Estimates, from a fitted model

Columns: ML-estimated fundamental gap [eV]; ML-estimated melting point [K]; ML-estimated bulk modulus [GPa]; ML-estimated Young's modulus [GPa]; ML-estimated volume per atom [Å³]
EuAlAgS3 (Pnma, no. 62), 2.35 1343 48.6 58 22.6
In0.1Ga0.9Sb, 0.63 903 55 76 29.1
Er(CuSe)3, 0.91 1360 67 73 19.55
RbYbZnO3, 3.72 1786 86 110 15.10
Y2Zn2In2As2O5, 1.67 1636 94 110 16.28
Ba4.5Zn1.5Ge2Si, 0.47 1181 32.2 46 32.9
K2Ca4P4O15 (C2/c, no. 15), 7.28 1600 65 80 13.49
Zn0.79S0.55Ga0.21P0.45, 2.42 1608 77 100 19.73
Rb1.57K0.43NiO2 (I4/mmm, no. 139), 2.47 1067 29.4 32 22.3
Pr0.06Tb0.94N, 1.44 2666 169 260 15.20
Na0.13K0.87Ag2PS4, 2.91 969 41.8 38 22.5
OsAlS, 1.05 1810 162 200 15.75
ScCu0.9Ag0.1Ca0.05O2, 3.85 1888 143 130 12.99
Mg2ZnCl2O2 (I4/mmm), 5.20 1439 79 110 14.20
CsB3P2S10, 3.46 786 16.0 26 23.2
AlV(TiO4)2, 3.05 1654 144 180 11.75
KLaHfS4, 2.53 1567 37.0 49 27.0
CrCuTeO6, 1.31 1265 178 200 10.49
Li2KSb, 1.49 1066 21.3 37 25.6
Na2ScZrN3, 2.22 1702 109 190 13.40
NaNbS3, 1.38 1075 41.9 47 21.1
Ni0.13Pb0.87O, 2.20 1101 38.2 51 18.04
NdBiS3, 1.04 1410 63 74 23.9
HgMoN2, 1.05 1464 174 200 12.66
BaScAgS3, 2.24 1523 60 80 22.5
CsBa2Ta3S10 (P4/mmm, no. 123), 1.50 1454 38.7 58 25.5
NaCs2TmBr6, 5.60 1043 17.2 24 35.6
PIn0.2Ga0.8, 2.24 1479 82 120 21.3
CaSe0.5S0.5, 4.13 2397 56 90 24.6
C4CoMg3N8, 3.62 1300 95 120 11.42
NbN2O, 1.77 1514 177 230 11.10
NaSb2.7As0.3F10, 4.94 570 22.5 29 16.04